Approximate values from a learned model for known or invented materials.

[ML-r²SCAN] YZr3N2 in No. 148, (0001) slab: workfunction = 4.02 eV
[ML-r²SCAN+rVV10] non-crystalline Mg58Cu19C7H16 (density 2.569 g/cm³) (remark: a learned potential made the glass): elastic modulus = 86 GPa
[ML-r²SCAN+rVV10] Ba2SI2 in No. 164: isotopically pure average lattice thermal conductivity at 300 K (r2SCAN, BTE) = 1.35 W/m-K
[ML-r²SCAN with hybrid band edges] Tb0.6In0.4O1.5 gate dielectric on 1L MoTe2 (remark: a learned potential made the glass; this method failed a lab check; 4f levels left out): conduction band discontinuity (barrier for electrons) = 1.25 eV
[ML-r²SCAN+D3] amorphous Se23S63Si14 (remark: a learned potential made the glass): estimated energy gap excluding band tails = 2.26 eV
[ML-r²SCAN] ScBi2InO6 in No. 14 (remark: without LO-TO splitting): top zone-centre optical mode = 611 cm-1
[ML-HSE] SiO2 in Pca21, (100) surface, from the bulk band edges: IP = 10.50 eV
[ML-r²SCAN+rVV10] non-crystalline 72.2HfO2·18.3Ta2O5·9.5WO3 (remark: a learned potential made the glass): formation energy per atom = -3.35 eV/atom
[ML-r²SCAN] largely disordered MoTl–HfSiO4 interface (remark: a learned potential made the glass): work of adhesion Wad for rigid separation = 0.53 J/m2
[ML-r²SCAN with HSE06 band edges] Ca2HfO4 in Pbam, Pm on Ca's site, in the growth that favours it most (remark: further charges may be stable): defect formation energy at mid-gap = -1.48 eV
[ML-r²SCAN] Li4Ca3Tm2Pd7 in P2/m: plasma frequency ωp = 3.63 eV
[ML-r²SCAN+rVV10] two-layer LuAgAs2Te6 slab (remark: this method failed a lab check): work of separation = 0.335 J/m2
[ML-r²SCAN] NbSi on amorphous Al2O3 (remark: a learned potential made the glass): work of adhesion Wad for rigid separation = 1.27 J/m2
[ML-r²SCAN+rVV10 with HSE06 band edges] rock-salt TmN(100)/chalcopyrite CuAlTe2(110) heterostructure (remark: 4f levels left out): hole barrier from the film into the substrate = -0.44 eV
[ML-r²SCAN] Pb3Al4O9 in No. 155: modulus of elasticity in shear = 32.4 GPa
[ML-r²SCAN] Ca3TiO5 in No. 194: electron band mass = 1.13 m0
[ML-r²SCAN] Zr3ON in No. 148, neutral Va_O, O-rich regime: defect formation enthalpy ΔHf = 5.56 eV
[ML-HSE06 with spin–orbit coupling] Si0.15625Ge0.84375/Si0.28125Ge0.65625Sn0.0625 on GaAs(001) (remark: this method failed a lab check): electron barrier from the first layer into the second layer = -0.03 eV
[ML-r²SCAN] TaHS2 in Pna21, (001) surface: surface energy = 0.14 J/m2
[ML-r²SCAN+rVV10 with HSE06 band edges] tetragonal Zr2Ni(101)/monoclinic CaGa4O7(110) interface (remark: this method failed a lab check): barrier height ΦBn = 0.22 eV
[ML-r²SCAN] CaGdPd4 in No. 216, (211) slab: surface energy = 1.32 J/m2
[ML-r²SCAN+rVV10] film of cubic TiN(100) on D88 Ti5Si3(10-10) (remark: this method failed a lab check): work of separation = 2.95 J/m2
[ML-r²SCAN+rVV10] non-crystalline Si0.68Al0.32O1.679N0.107 (remark: a learned potential made the glass): formation energy per atom = -2.87 eV/atom
[ML-r²SCAN] Cs2Bi2Lu2O7 in No. 15: electron band mass = 0.99 m0
[ML-r²SCAN] DyRhSb in No. 129: bulk modulus B = 110 GPa
[ML-HSE06 with spin–orbit coupling] junction between Si1−xGex (x = 0.75) and Si1−xGex (x = 0.28125) grown on Si0.53125Ge0.46875(110) (remark: this method failed a lab check): hole barrier from the first layer into the second layer = 0.42 eV
[ML-r²SCAN+rVV10] non-crystalline (ZnO)0.83(ZrO2)0.11(HfO2)0.06 (remark: a learned potential made the glass): density (d) = 5.91 g/cm³
[ML-r²SCAN] Ta3O7F in No. 8: hole effective mass = 3.09 m0
[ML-r²SCAN] amorphous Ni48Y43Si9 (remark: a learned potential made the glass): density (d) = 5.99 g/cm³
[ML-r²SCAN] Ba2GaN2I in No. 11, (001) slab: surface energy = 0.26 J/m2
[ML-r²SCAN+rVV10] HfFeC2 in R-3m, (10-14) surface: surface energy = 1.82 J/m2
[ML-HSE] LaPtTaO6 in No. 2: ΔEf = -2.39 eV/atom